Surrogate-model predictions

ML-estimated r2SCAN+rVV10 gives Cmcm ZrSi2(001) on P4/mmm NbRu(101) a work of separation of 4.12 J/m².